To the reader: each result here is what a machine-learned model estimates the named functional would give, not a calculation or measurement. Some random noise has been added.

We report the surrogate r2SCAN dopant segregation energy (positive if the dopant prefers the semiconductor interior to every interface site) for a single Pd interstitial in the interfacial region of Ta/SiGe(110) (remark: an idealized interface) as -1.88 eV.
Going by surrogate r2SCAN, the best-site segregation energy for interstitial Zn in the interfacial region of TaAl3 (relaxed from COD 4312726)/Si(001) (remark: an idealized interface) should be -0.6 eV.
For the defect binding energy (pair and separate parts all uncharged, positive means bound) for the Co interstitial immediately neighbouring one Nb atom in an interstitial position in HfO2 (P21/c), the surrogate HSE06 value is about 0.64 eV.
For reference, the surrogate r2SCAN segregation energy (energy change on moving the dopant from inside the semiconductor to its most stable interface site) for an interstitial C atom at the buried interface of K-covered SiGe(110) (remark: an idealized interface) is -2.2 eV.
According to surrogate HSE06, the neutral-state binding energy for cuprite Cu2O with one C atom in an interstitial position sitting right next to an interstitial C atom equals about 1.9 eV.
